Approximate values: calculated results with some random noise added.

The approximate r²SCAN+rVV10 with HSE06 band edges prediction for the valence offset (film less substrate) of AlInAs2 (100) (P-4m2) [zincblende (110)] on a SrSe (100) (Fm-3m) substrate is about 1.06 eV.
The activation energy of diffusion that approximate r2SCAN assigns to vacancy-assisted diffusion of substitutional Nb on Ni sites in fcc Ni is about 2.67 eV.
For the La–La complex (La_Hf–La_Hf) in o-HfO2 (Pca2_1), the approximate HSE06 binding energy (positive if they attract) (La_Hf(-1) + La_Hf(-1) → La_Hf–La_Hf(-2)) is about 0.14 eV.
Note on a Σ5(310) W GB with C_i at site 1: segregation energy per defect with approximate r²SCAN (Ansatz, relaxing) is -2.86 eV.
With the approximate r²SCAN+rVV10 with HSE06 band edges functional, the conduction offset (film less substrate) for KNdS2 (0001) (R-3m) on an Ag3PS4 (010) (Pmn2_1) substrate (remark: 4f levels left out) works out to 1.97 eV.
For the Na–vacancy complex (Na_Ca–Va_Ca) in fluorite CaF2 (remark: Na_Ca–v_Ca(-3) may not be converged), we find the approximate HSE06 binding energy (positive if they attract) (Fermi level at mid-gap) to be about -1.10 eV.
We report the approximate r2SCAN energy relative to the main interface site (in place of Ga, in the second atomic layer of In0.25Ga0.75As) for Ge substituting for Ga or In at the In0.25Ga0.75As/GaAs(001) interface (1.56 x 10^14 cm^-2) as 0.03 eV.
Turning to a bilayer with AlOCl on top of ZrS3 (remark: this method failed a lab check: barrier for holes), the approximate r²SCAN+rVV10 with HSE06 band edges hole barrier from the lower sheet into the upper amounts to 2.3 eV.
In the approximate HSE06 + spin-orbit coupling description of GaSb/AlAs0.1875Sb0.8125 on GaSb(001), the electron barrier from the first layer into the second is about 0.53 eV.
In the case of the S–Ga complex (S_O–Ga_i) in β-Ga2O3, the binding energy (positive if they attract) (S_O(0) + Ga_i(+1) → S_O–Ga_i(+1)) from approximate HSE06 is about 0.33 eV.
For Zn migration by the vacancy mechanism in Pt (Fm-3m, fcc, on Pt's site, paired with a vacancy of Pt), the activation energy of diffusion expected from approximate r2SCAN is 1.19 eV.
